Machine-learning estimates, not calculations

ML-estimated r²SCAN run on zinc-blende CdTe, Vac_Te-mediated C_Te diffusion, q = +2 finished: migration barrier = 1.36 eV